Properties predicted by machine learning for known or invented materials (not simulated directly):

formula	space group	system	method	remark	result
cubic Ir	Fm-3m	isolated Au solute atom	ML-r²SCAN	-	enthalpy of solution from the pure element 1.44 eV
LaScO3/LaGa0.5Al0.5O3 heterojunction on a (001) KTaO3 substrate	-	-	an ML model of a dielectric-dependent hybrid + SOC	this method failed a lab check	VBM of LaScO3 relative to LaAl0.5Ga0.5O3 -0.10 eV
glassy Si20Sb19Se61	-	-	ML-r2SCAN+D3	a learned potential made the glass	energy of formation (E_form) -0.30 eV per atom
Lu2ZrO5	Cmcm	Nb on Zr's site	ML-DD-RSH-CAM	further charges may be stable	donor level (+/0) above E_v 4.91 eV